Machine-learned estimates follow: all values approximate what the named method would give, and none is a calculation or measurement. Some random noise has been added.

The surrogate r2SCAN functional places the segregation energy (final minus initial energy as the dopant leaves the semiconductor interior for the best interface site) for an interstitial Ni atom at the Si(001) face beneath a layer of amorphous Ta0.7Ga0.3O2.2 (remark: an idealized interface; a learned potential made the glass) at about -0.9 eV.
System: substitutional Te at the HfN/Si(001) interface (remark: an idealized interface); functional: surrogate r2SCAN; interface segregation energy (lowest-energy interface site minus semiconductor bulk site): -1.0 eV.
The surrogate r2SCAN number for the segregation energy (final minus initial energy as the dopant leaves the semiconductor interior for the best interface site) of a single S interstitial where NiSi meets SiGe(001) (remark: an idealized interface) is -2.9 eV.
The surrogate r2SCAN number for the interfacial dopant segregation energy of TiAl3 (D022) on Si(001) with the Be_Si substitutional defect at the interface (remark: an idealized interface) is -1.6 eV.
Note that the surrogate r2SCAN best-site segregation energy for Li at an interstitial site in the interfacial region of RhO2 (relaxed from COD 1538934)/SiGe(001) (remark: an idealized interface) is -1.3 eV.
Property: interface segregation energy (lowest-energy interface site minus semiconductor bulk site); system: an interstitial Fe atom at the boundary between Si(001) and a film of Zn (remark: an idealized interface); surrogate r2SCAN value: -1.34 eV.
